# A fitted model's guesses (not calculations)

P₁₅O₂ (P-1, triclinic) by ML-r2SCAN+rVV10 => formation energy -0.28 eV/atom
CaIrZnGa (Cmc2₁, orthorhombic) by ML-r2SCAN => formation energy -0.53 eV/atom